Compound & Functional & Remark & Valence-band edge of the first layer above that of the second layer [eV] \\
\hline
interface of SrZrO$_3$ with Ca$_{0.5}$Pb$_{0.5}$SnO$_3$ (substrate: Sr$_{0.5}$Pb$_{0.5}$Sn$_{0.5}$Ti$_{0.5}$O$_3$(001)) & an ML model of a dielectric-dependent hybrid + SOC & this method failed a lab check & -1.20 \\
β-Ga2O3/β-Al0.5In0.5GaO3 on β-Al0.5Ga1.5O3(−201) & an ML model of a dielectric-dependent hybrid + SOC & this method failed a lab check & -0.44 \\